Estimates for ideal, clean interfaces

NbPd<sub>3</sub>(112) [I4/mmm] with a Zr(10-10) [P6<sub>3</sub>/mmc] overlayer by ML-r2SCAN+rVV10 -> interfacial work of separation 3.9 J m-2
GaAs(111)B [F-43m] with an YGa<sub>2</sub>(0001) [P6/mmm] overlayer by ML-r2SCAN+rVV10 (remark: this method failed a lab check: work of separation) -> interfacial work of separation 3.1 J m-2
P6/mmm TiB2(10-12) on Pbca PdSe2(001) by ML-r2SCAN+rVV10 (remark: this method failed a lab check: work of separation) -> interfacial work of separation 2.7 J m-2
Xe(110) [Fm-3m] with a BaSiO<sub>3</sub>(001) [P2<sub>1</sub>2<sub>1</sub>2<sub>1</sub>] overlayer by ML-r2SCAN+rVV10 -> interfacial work of separation 0.2 J m-2
KN<sub>3</sub>(112) [I4/mcm] with a FeNi(100) [P4/mmm] overlayer by ML-r2SCAN+rVV10 (remark: this method failed a lab check: work of separation) -> interfacial work of separation 0.6 J m-2
ScVO<sub>4</sub>(110) [I4<sub>1</sub>/amd] with a MoC(10-10) [P-6m2] overlayer by ML-r2SCAN+rVV10 (remark: this method failed a lab check: work of separation) -> interfacial work of separation 0.7 J m-2
PtS(001) [P4<sub>2</sub>/mmc] with a FeAl<sub>6</sub>(111) [Cmcm] overlayer by ML-r2SCAN+rVV10 (remark: this method failed a lab check: work of separation) -> interfacial work of separation 2.1 J m-2
Ge(100) [Fd-3m] with a RbErS<sub>2</sub>(10-11) [R-3m] overlayer by ML-r2SCAN+rVV10 -> interfacial work of separation 0.8 J m-2
AlInAs<sub>2</sub>(100) [P-4m2] [zincblende (110)] with a BeTe(110) [F-43m] overlayer by ML-r2SCAN+rVV10 -> interfacial work of separation 1.5 J m-2
LaBi(100) [Fm-3m] with an Au(111) [Fm-3m] overlayer by ML-r2SCAN+rVV10 -> interfacial work of separation 1.5 J m-2
R-3c LaCuO3(01-12) on P4/mmm MnPt(001) by ML-r2SCAN+rVV10 -> interfacial work of separation 5.7 J m-2
R32 Ni3Se2(01-12) on I-42d CuInSe2(101) by ML-r2SCAN+rVV10 (remark: this method failed a lab check: work of separation) -> interfacial work of separation 0.5 J m-2
Ti<sub>2</sub>O(10-10) [P-3m1] with an Au(110) [Fm-3m] overlayer by ML-r2SCAN+rVV10 -> interfacial work of separation 4 J m-2
Pm-3m YbHg(100) on Fm-3m LiBr(100) by ML-r2SCAN+rVV10 (remark: this method failed a lab check: work of separation) -> interfacial work of separation 0.5 J m-2
P-3m1 MgBe2N2(0001) on R-3m SmSI(0001) by ML-r2SCAN+rVV10 -> interfacial work of separation 0.2 J m-2
SrTiN<sub>2</sub>(001) [P4/nmm] with a TaN(11-20) [P-62m] overlayer by ML-r2SCAN+rVV10 (remark: this method failed a lab check: work of separation) -> interfacial work of separation 1.3 J m-2
La<sub>4</sub>O<sub>4</sub>Se<sub>3</sub>(100) [Amm2] with an OsAl<sub>2</sub>(110) [I4/mmm] overlayer by ML-r2SCAN+rVV10 -> interfacial work of separation 1 J m-2
Cu<sub>2</sub>SnTe<sub>3</sub>(010) [Imm2] with a CuSe<sub>2</sub>(010) [Pnnm] overlayer by ML-r2SCAN+rVV10 -> interfacial work of separation 0.3 J m-2
BaTiO<sub>3</sub>(110) [P4mm] with a Ca(110) [Fm-3m] overlayer by ML-r2SCAN+rVV10 (remark: this method failed a lab check: work of separation) -> interfacial work of separation 2 J m-2
P-3m1 Sc2C(10-10) on R-3m LaCuO2(11-20) by ML-r2SCAN+rVV10 (remark: this method failed a lab check: work of separation) -> interfacial work of separation 1.6 J m-2
BaZnO<sub>2</sub>(10-10) [P3<sub>1</sub>21] with a NbIr(100) [P4/mmm] overlayer by ML-r2SCAN+rVV10 (remark: this method failed a lab check: work of separation) -> interfacial work of separation 2.7 J m-2
CaO(100) [Fm-3m] with a TiO<sub>2</sub>(112) [I4<sub>1</sub>/amd] overlayer by ML-r2SCAN+rVV10 -> interfacial work of separation 0.6 J m-2
SnF<sub>4</sub>(001) [I4/mmm] with a NbC(100) [Fm-3m] overlayer by ML-r2SCAN+rVV10 (remark: this method failed a lab check: work of separation) -> interfacial work of separation 0.8 J m-2
I4/mmm HfH2(101) on Pnma Bi2S3(100) by ML-r2SCAN+rVV10 (remark: this method failed a lab check: work of separation) -> interfacial work of separation 1 J m-2